Estimated by a model fitted to DFT

{"compound": "C2/m Sr2Ru3O10(10-1) on F-43m ZnSe(100)", "method": "ML-estimated r2SCAN+rVV10", "remark": "this method failed a lab check: work of separation", "separation work [J/m^2]": 1.12}
{"compound": "P4₂/mnm TaO₂ (110)/P6₃/mmc Ru (0001) interface", "method": "ML-estimated r2SCAN+rVV10", "separation work [J/m^2]": 2.15}
{"compound": "CuPd (110)/CuAl2-type Ni₂B (112) interface", "method": "ML-estimated r2SCAN+rVV10", "remark": "this method has passed no lab check, and failed one on pairs that react", "ideal work of separation (W_sep) [J/m^2]": 3.85}
{"compound": "P6₃/mmc ScAl₃C₃ (0001)/P6₃/mmc MoSe₂ (0001) interface", "method": "ML-estimated r2SCAN+rVV10", "separation work [J/m^2]": 1.25}
{"compound": "Pm-3m Ti3AlN(100) on Fm-3m Cs2SnCl6(110)", "method": "ML-estimated r2SCAN+rVV10", "remark": "this method failed a lab check: work of separation", "separation work [J/m^2]": 1.41}
{"compound": "I41/amd Sn(101) on P63/mmc TlInS2(0001)", "method": "ML-estimated r2SCAN+rVV10", "remark": "this method failed a lab check: work of separation", "separation work [J/m^2]": 0.39}
{"compound": "P6/mmm VB₂ (10-11)/Im-3m V (100) interface", "method": "ML-estimated r2SCAN+rVV10", "separation work [J/m^2]": 4.38}
{"compound": "Fm-3m TiC (100)/P6₃/mmc PtSb (10-10) interface", "method": "ML-estimated r2SCAN+rVV10", "separation work [J/m^2]": 0.95}
{"compound": "Pnma TiSi (001)/C2/c SrSiO₃ (10-1) interface", "method": "ML-estimated r2SCAN+rVV10", "remark": "this method failed a lab check: work of separation", "separation work [J/m^2]": 1.21}
{"compound": "I4/mcm Cr₅B₃ (001)/Pbcn Rh₂O₃ (100) interface", "method": "ML-estimated r2SCAN+rVV10", "remark": "this method failed a lab check: work of separation", "separation work [J/m^2]": 4.75}
{"compound": "Sr(001) on TiSi2(001) (C49 structure)", "method": "ML-estimated r2SCAN+rVV10", "remark": "this method has passed no lab check, and failed one on pairs that react", "ideal work of separation (W_sep) [J/m^2]": 1.43}
{"compound": "P6₃/mcm Zr₅Al₃C (10-10)/Fm-3m NaCl (100) interface", "method": "ML-estimated r2SCAN+rVV10", "remark": "this method failed a lab check: work of separation", "separation work [J/m^2]": 0.38}
{"compound": "Pnma TiB(001) on I41/amd ZrSiO4(110)", "method": "ML-estimated r2SCAN+rVV10", "remark": "this method failed a lab check: work of separation", "separation work [J/m^2]": 1.82}
{"compound": "I4/mcm CuAl₂ (110)/P6₃/mmc Mo₂GaC (0001) interface", "method": "ML-estimated r2SCAN+rVV10", "separation work [J/m^2]": 4.2}
{"compound": "P6₃22 Ni₃N (11-21)/Pnma InSbS₃ (001) interface", "method": "ML-estimated r2SCAN+rVV10", "remark": "this method failed a lab check: work of separation", "separation work [J/m^2]": 1.6}
{"compound": "P-4m2 InGaAs₂ (001) [zincblende (100)]/P-43m Cu₃TaSe₄ (100) interface", "method": "ML-estimated r2SCAN+rVV10", "separation work [J/m^2]": 0.91}
{"compound": "Fm-3m SrCl2(111) on Pnma BaCu2Se2(001)", "method": "ML-estimated r2SCAN+rVV10", "separation work [J/m^2]": 0.47}
{"compound": "I4/mmm In (001)/Pm-3m KMgF₃ (110) interface", "method": "ML-estimated r2SCAN+rVV10", "remark": "this method failed a lab check: work of separation", "separation work [J/m^2]": 0.32}
{"compound": "Ni (111)/W5Si3-type W₅Si₃ (101) interface", "method": "ML-estimated r2SCAN+rVV10", "remark": "this method has passed no lab check, and failed one on pairs that react", "ideal work of separation (W_sep) [J/m^2]": 4.36}
{"compound": "NiAl (110)/rhombohedral perovskite-type LaAlO₃ (10−14) interface", "method": "ML-estimated r2SCAN+rVV10", "remark": "this method failed a lab check: a work of adhesion's change between two substrates", "ideal work of separation (W_sep) [J/m^2]": 1.57}
{"compound": "Fm-3m CdO (100)/P4₂/mnm ZnSb₂O₆ (100) interface", "method": "ML-estimated r2SCAN+rVV10", "separation work [J/m^2]": 0.81}
{"compound": "CuZn (110)/Si-terminated X1 oxyorthosilicate-type La₂SiO₅ (010) interface", "method": "ML-estimated r2SCAN+rVV10", "remark": "this method failed a lab check: a work of adhesion's change between two substrates", "ideal work of separation (W_sep) [J/m^2]": 0.75}